Estimated by a model fitted to DFT

1. hexagonal LiO(11-20) grown on cubic SrTiO3(110): estimated r²SCAN+rVV10 ideal work of separation (W_sep) 1.7 J m-2
2. orthorhombic K2PtS2(001) grown on tetragonal OsAl2(001): estimated r²SCAN+rVV10 ideal work of separation (W_sep) 0.3 J m-2
3. cubic ScRh3(111) grown on cubic PtAl(110): estimated r²SCAN+rVV10 ideal work of separation (W_sep) 3.6 J m-2
4. tetragonal Hf3Si2(100) grown on cubic Mo3Ge(110): estimated r²SCAN+rVV10 ideal work of separation (W_sep) 4.5 J m-2
5. hexagonal TaGe2(10-11) grown on cubic LaZn(100): estimated r²SCAN+rVV10 ideal work of separation (W_sep) 2.8 J m-2
6. cubic V3Ge(100) grown on cubic Ca2Ta2O7(100): estimated r²SCAN+rVV10 (remark: this method failed a lab check: work of separation) ideal work of separation (W_sep) 1.4 J m-2
7. R3m KBrO3(11-20) on Fd-3m Ge(100): estimated r²SCAN+rVV10 ideal work of separation (W_sep) 0.9 J m-2
8. Pbcn FeAl3Si2(001) on Fm-3m BaO(100): estimated r²SCAN+rVV10 (remark: this method failed a lab check: work of separation) ideal work of separation (W_sep) 1.4 J m-2
9. I4/mmm In(001) on P6/mmm NbB2(10-11): estimated r²SCAN+rVV10 ideal work of separation (W_sep) 1.6 J m-2
10. cubic Cs2GeF6(111) grown on rhombohedral YOF(0001): estimated r²SCAN+rVV10 ideal work of separation (W_sep) 0.3 J m-2
11. cubic NbC(100) grown on tetragonal Sr4As2O(001): estimated r²SCAN+rVV10 (remark: this method failed a lab check: work of separation) ideal work of separation (W_sep) 0.8 J m-2
12. tetragonal W2B(211) grown on hexagonal AgAlO2(10-10): estimated r²SCAN+rVV10 (remark: this method failed a lab check: work of separation) ideal work of separation (W_sep) 2.2 J m-2
13. tetragonal IrO2(101) grown on hexagonal Re(0001): estimated r²SCAN+rVV10 ideal work of separation (W_sep) 4 J m-2
14. cubic Cu3Au(110) grown on tetragonal Pd4S(001): estimated r²SCAN+rVV10 ideal work of separation (W_sep) 3.6 J m-2
15. tetragonal Ni3P(110) grown on hexagonal YCo5(0001): estimated r²SCAN+rVV10 ideal work of separation (W_sep) 3.5 J m-2
16. W(110) on an AlN(11−20) (wurtzite type) substrate: estimated r²SCAN+rVV10 (remark: this method failed its lab check) separation work 2.6 J m-2
17. cubic VN(100) grown on orthorhombic Pd2B(110): estimated r²SCAN+rVV10 ideal work of separation (W_sep) 1.7 J m-2
18. Ga(010) on a BaO-terminated BaSnO3(001) (cubic perovskite type) substrate: estimated r²SCAN+rVV10 (remark: this method failed a lab check: a work of adhesion's change between two substrates) separation work 0.9 J m-2
19. Fm-3m Al(100) on Pm-3n Mo3Ga(110): estimated r²SCAN+rVV10 ideal work of separation (W_sep) 4.5 J m-2
20. hexagonal MoP(10-11) grown on tetragonal Co2B(101): estimated r²SCAN+rVV10 ideal work of separation (W_sep) 4 J m-2
21. cubic Co(100) grown on cubic SrTiO3(110): estimated r²SCAN+rVV10 (remark: this method failed a lab check: work of separation) ideal work of separation (W_sep) 1.3 J m-2
22. cubic YH2(111) grown on cubic Ar(111): estimated r²SCAN+rVV10 (remark: this method failed a lab check: work of separation) ideal work of separation (W_sep) 0.2 J m-2
23. cubic ZrRu(100) grown on rhombohedral CuRhO2(10-14): estimated r²SCAN+rVV10 (remark: this method failed a lab check: work of separation) ideal work of separation (W_sep) 4.5 J m-2
24. hexagonal NiSb(0001) grown on cubic VH2(111): estimated r²SCAN+rVV10 ideal work of separation (W_sep) 2.6 J m-2
25. cubic LiZnP(110) grown on orthorhombic BaMgF4(010): estimated r²SCAN+rVV10 ideal work of separation (W_sep) 0.9 J m-2
26. cubic SrF2(110) grown on cubic TlBr(110): estimated r²SCAN+rVV10 ideal work of separation (W_sep) 0.6 J m-2
27. Fm-3m HoAs(100) on P-6m2 TaN(10-10): estimated r²SCAN+rVV10 ideal work of separation (W_sep) 1.4 J m-2
28. cubic PdAs2(110) grown on monoclinic Hf2Te(100): estimated r²SCAN+rVV10 ideal work of separation (W_sep) 1.7 J m-2
29. Pm-3m VIr3(110) on P42/mnm TiO2(110): estimated r²SCAN+rVV10 (remark: this method failed a lab check: work of separation) ideal work of separation (W_sep) 1.7 J m-2
30. hexagonal YCo5(0001) grown on orthorhombic Cu2GeTe3(101): estimated r²SCAN+rVV10 ideal work of separation (W_sep) 2.4 J m-2
31. R32 Ni3Se2(01-12) on P63/mmc AuSn(10-11): estimated r²SCAN+rVV10 ideal work of separation (W_sep) 1.1 J m-2
32. Sr(001) on an YF3(111) (β-YF3 type) substrate: estimated r²SCAN+rVV10 (remark: this method failed a lab check: a work of adhesion's change between two substrates) separation work 0.8 J m-2